RbH2PO4 [Fdd2], (110) surface | ML-DFT-r2SCAN | IP: 6.60 eV
orthorhombic C2 Hf1 Ta2 [Immm], (0 0 1)-oriented surface | ML-DFT-r2SCAN | surface energy σ: 2.97 J/m^2
CsKAu2Se2 [Amm2] | ML-DFT-r2SCAN | r2SCAN-calculated ε_inf: 4.67
trigonal Na2 Ni1 O14 Se4 Sn1 [P-3m1] | ML-DFT-HSE06 | predicted bandgap: 4.22 eV
Fm-3m BaO(100) on P-1 In4Sn3O12(001) | ML-r2SCAN+rVV10 (remark: this method failed a lab check) | separation work: 1.30 J/m^2
Re(0001)–single-layer MoS2 interface | ML-r2SCAN+rVV10 with HSE06 band edges (remark: this method failed a lab check) | φ_Bn: 0.60 eV
monoclinic Co1 Ga1 O3 [C2/m], (2 0 -1)-oriented surface | an ML model of the study of adsorption in HSE06+D4 (starting from r2SCAN's structures) | HSE06+D4 adsorption energy of carbon: 4.29 eV
LiTaO3 [R3c], Pd on Ta's site | an ML model of the study of a defect (r2SCAN, against HSE06's band edges) (remark: further charges may be stable) | defect formation energy (DFE) with E_F at the center of the band gap, under defect-favoring growth conditions: 1.18 eV